Estimates, from a fitted model

For each compound: ML-estimated elastic constant c11 [GPa]; ML-estimated bulk modulus [gigapascals]; ML-estimated thermal conductivity k [W/(cm K)]; ML-estimated shear modulus [GPa]; ML-estimated formation enthalpy [eV/atom]
Fe0.9Ni0.1: 197 150 0.54 68 -0.01
HfInCu2Ni6Hg2: 219 150 0.177 58 -0.22
Nb2.1Ti0.9Sn: 234 150 0.100 60 -0.31
ZrTlCuF7: 57 33 0.0113 20.3 -2.93
La1.83Sr0.17CuO4: 251 140 0.0288 71 -2.92
Dy2Ti2SiO9: 283 160 0.0212 76 -3.52
Pd0.24Ni0.76: 241 180 1.22 71 -0.03
Sr4Ge3ClF19: 84 55 0.0147 24.8 -3.37
Sr3CoP1.9As0.1Se: 91 49 0.0120 28.5 -1.34
Ni3.04Ga0.528Al0.352Ta0.08: 237 180 0.189 79 -0.34
Cd2O: 111 71 0.135 21.9 -0.73
Ag2CdO2: 121 90 0.0186 20.9 -0.62
AlAsSe4: 34.1 19 0.0168 11.1 -0.46
Zn0.1Hg0.9S: 79 54 0.0076 15.6 -0.32
MnPd2W: 307 200 0.307 99 -0.17
Pd0.94Ir0.06: 251 200 0.53 52 0.03